Surrogate-model predictions

HfN(100)/ScGe(111) interface by ML-r2SCAN+rVV10 → interfacial work of separation 2.03 J/m^2
I41/amd Sn(101) on P3121 Te(10-10) by ML-r2SCAN+rVV10 (remark: this method failed a lab check: work of separation) → interfacial work of separation 0.51 J/m^2
HoTl(110)/Nb₃Ge(110) interface by ML-r2SCAN+rVV10 → interfacial work of separation 3.16 J/m^2
fluorite-structured PbF₂(110) with an Ir(111) overlayer by ML-r2SCAN+rVV10 (remark: this method failed a lab check: a work of adhesion's change between two substrates) → interfacial work of separation 0.67 J/m^2
tetragonal MoO₂(100)/Mo₅Si₃(101) interface by ML-r2SCAN+rVV10 → interfacial work of separation 2.99 J/m^2
Rb₂PtC₂(101̄0)/AlN(112̄0) interface by ML-r2SCAN+rVV10 → interfacial work of separation 0.43 J/m^2
Pm-3m RuAl(111) on P63/mmc ScTe(10-13) by ML-r2SCAN+rVV10 → interfacial work of separation 3.79 J/m^2
I4/mmm Gd2BiO2(001) on F-43m AlSb(100) by ML-r2SCAN+rVV10 (remark: this method failed a lab check: work of separation) → interfacial work of separation 2.12 J/m^2
Fd-3m C(110) on P-3m1 MgI2(0001) by ML-r2SCAN+rVV10 → interfacial work of separation 0.32 J/m^2
Ru₅Si₃(010)/CuS(0001) interface by ML-r2SCAN+rVV10 → interfacial work of separation 2.13 J/m^2
Pm-3m SmRh(110) on Pnma Sr3GeO(001) by ML-r2SCAN+rVV10 (remark: this method failed a lab check: work of separation) → interfacial work of separation 1.25 J/m^2
SrPd₂(100)/YAg(100) interface by ML-r2SCAN+rVV10 → interfacial work of separation 2.79 J/m^2
Fm-3m Rh(110) on Pm-3m SrTiO3(110) by ML-r2SCAN+rVV10 (remark: this method failed a lab check: work of separation) → interfacial work of separation 1.66 J/m^2
Co₂AlSi₂(112̄0)/NbAs₂(201̄) interface by ML-r2SCAN+rVV10 → interfacial work of separation 2.33 J/m^2
GaSb(110)/tetragonal GeO₂(110) interface by ML-r2SCAN+rVV10 → interfacial work of separation 0.87 J/m^2
YPt₂(111)/TiIr₃(100) interface by ML-r2SCAN+rVV10 → interfacial work of separation 4.49 J/m^2